# Estimates from a network trained on simulations for real and hypothetical materials

| Formula | Symmetry | Theory | Result |
|---|---|---|---|
| In3HfRh | C2/m | ML-r2SCAN meta-GGA | bare plasma frequency ωpl 3.54 eV |
| monoclinic Au7 In2 Mg1 Si2 | C2/m | ML-r2SCAN meta-GGA | bare plasma frequency ωpl 5.34 eV |
| tetragonal Mo1 Pt3 Zn2 | P4/mmm | ML-r2SCAN meta-GGA | bare plasma frequency ωpl 5.68 eV |
| Fe3CoGa | Cm | ML-r2SCAN meta-GGA | bare plasma frequency ωpl 5.54 eV |
| rhombohedral Co1 La2 Rh2 Si1 | R3m | ML-r2SCAN meta-GGA | bare plasma frequency ωpl 2.42 eV |
| tetragonal Ag9 Si2 Ti1 | P4/mmm | an ML model of the bands' velocities (r2SCAN, with PBEsol's spin-orbit correction) | r2SCAN plasma frequency 3.77 eV |
| hexagonal C3 Nb1 Ta2 | P63/mmc | ML-r2SCAN meta-GGA | r2SCAN plasma frequency 4.52 eV |
| rhombohedral Ga3 Ge1 Mn4 Ti8 | R-3m | ML-r2SCAN meta-GGA | bare plasma frequency ωpl 2.39 eV |